Estimates for ideal, clean interfaces

Compound, Theory, Remark, Work of separation [J/m²]
Fm-3m LaTe(100) on I-4 Ni3P(110), ML-r2SCAN+rVV10, -, 1.9
SrSn (111) deposited on V₃Si (110), ML-r2SCAN+rVV10, -, 2.3
Ta₂Ni (110) deposited on ZrC (100), ML-r2SCAN+rVV10, -, 3.6
FeRh (110) deposited on CuGaTe₂ (110), ML-r2SCAN+rVV10, this method failed a lab check: work of separation, 1.7
Zr (0001) deposited on RhSi (001), ML-r2SCAN+rVV10, "this method has passed no lab check, and failed one on pairs that react", 4
P-6m2 MoC(11-20) on R-3c Ni3C(01-12), ML-r2SCAN+rVV10, -, 4.2
HfB₂ (0001) deposited on Zr₂Si (101), ML-r2SCAN+rVV10, -, 4.8
A15 W (100) deposited on TeO₃ (011̄2), ML-r2SCAN+rVV10, this method failed a lab check: work of separation, 7.1
P63/mmc Ru2B3(10-11) on Pm-3m TlBr(110), ML-r2SCAN+rVV10, this method failed a lab check: work of separation, 0.8
Cr₂AlC (0001) deposited on TlAgTe (001), ML-r2SCAN+rVV10, this method failed a lab check: work of separation, 2.2
Cr (100) deposited on Ba₃P₄ (110), ML-r2SCAN+rVV10, this method failed a lab check: work of separation, 2
Cd (0001) deposited on TiC (110), ML-r2SCAN+rVV10, "this method has passed no lab check, and failed one on pairs that react", 2.1
Si (111) deposited on K₂PdCl₆ (111), ML-r2SCAN+rVV10, -, 1.6
K₂SnCl₆ (100) deposited on InP (110), ML-r2SCAN+rVV10, -, 0.3
I4/mmm TiGa3(112) on I41/amd Zr9S2(101), ML-r2SCAN+rVV10, -, 3.2
CaPtF₆ (112̄0) deposited on SiO₂ (101) (I4̄2d), ML-r2SCAN+rVV10, -, 1.3
I4/mcm W2B(001) on I4/mmm Pt2Si(100), ML-r2SCAN+rVV10, -, 4.7
Fm-3m Al(111) on Cmcm ScSi(010), ML-r2SCAN+rVV10, -, 1.9
LaPb₃ (111) deposited on CaI₂ (0001), ML-r2SCAN+rVV10, this method failed a lab check: work of separation, 0.2
TaMoN (001) deposited on NaCl (100), ML-r2SCAN+rVV10, this method failed a lab check: work of separation, 0.5